Neural-network predictions for known or invented materials (not simulated directly)

MgAu2HF11 [P21/c]
functional: ML-r2SCAN+rVV10
electron effective mass m_n* (density of states): 8.9 mₑ

SrCa6O(AsO4)4 [R-3m, rhombohedral]
functional: ML-r2SCAN
electron effective mass m_n* (density of states): 0.48 mₑ

Li3DyBr4Cl2 [C2]
functional: ML-r2SCAN
electron effective mass m_n* (density of states): 3.3 mₑ

Sc13Y3O24 [C2, monoclinic]
functional: ML-r2SCAN
electron effective mass m_n* (density of states): 1.30 mₑ

Tl3FeBr5 [R-3]
functional: ML-r2SCAN+U+rVV10
electron effective mass m_n* (density of states): 11.4 mₑ

SmGaO3 [C2/c, monoclinic]
functional: ML-r2SCAN
electron effective mass m_n* (density of states): 0.44 mₑ

LiCaPaF8 [Pmmm]
functional: ML-r2SCAN
electron effective mass m_n* (density of states): 34 mₑ

GaBiS2F2 [R3, rhombohedral]
functional: ML-r2SCAN
electron effective mass m_n* (density of states): 1.34 mₑ